K5Ni4GaTi2O12 in C2 by ML-r²SCAN -> lowest energy among non-FM spin configurations, referenced to FM -23 meV per magnetic atom
InCrBr6 in R-3 by ML-r²SCAN -> lowest energy among non-FM spin configurations, referenced to FM 0 meV per magnetic atom
K2MnBAsO6 in P21 by ML-r2SCAN+U -> lowest energy among non-FM spin configurations, referenced to FM -3 meV per magnetic atom
LiZn6CrO8 in P4/mmm by ML-HSE -> lowest energy among non-FM spin configurations, referenced to FM -10 meV per magnetic atom
Cs12Ag5CuSiTa5Te20Se4 in F222 by ML-r2SCAN+rVV10 -> lowest energy among non-FM spin configurations, referenced to FM -1 meV per magnetic atom
AgCrO(OH)F2 in P1 by ML-r2SCAN+U+rVV10 -> lowest energy among non-FM spin configurations, referenced to FM -4 meV per magnetic atom
V6MoW2O24 in P213 by ML-r2SCAN+U -> lowest energy among non-FM spin configurations, referenced to FM -1 meV per magnetic atom
Ta2Ni6B in Fm-3m by ML-revTPSS -> lowest energy among non-FM spin configurations, referenced to FM 4 meV per magnetic atom
NiTeF6 in R-3 by ML-r2SCAN+U -> lowest energy among non-FM spin configurations, referenced to FM -3 meV per magnetic atom
CrMn2O4 in P2/m by ML-r2SCAN+U -> lowest energy among non-FM spin configurations, referenced to FM -63 meV per magnetic atom
Bi4MoNb10TcO36 in P-1 by ML-r²SCAN -> lowest energy among non-FM spin configurations, referenced to FM -1 meV per magnetic atom
ZrCd2Ni3Rh3 in P4/mmm by ML-r²SCAN -> lowest energy among non-FM spin configurations, referenced to FM 4 meV per magnetic atom
ZnPtV2O8 in C2/m by ML-r2SCAN+U -> lowest energy among non-FM spin configurations, referenced to FM -1 meV per magnetic atom
Fe3TbO6 in Ia-3 by ML-r2SCAN+U (remark: 4f moments left out) -> lowest energy among non-FM spin configurations, referenced to FM -175 meV per magnetic atom
Ba2Co(BO3)2 in C2/m by ML-r²SCAN -> lowest energy among non-FM spin configurations, referenced to FM -5 meV per magnetic atom
NaGdSi2S6 in Pmc21 by ML-r2SCAN+U -> lowest energy among non-FM spin configurations, referenced to FM 0 meV per magnetic atom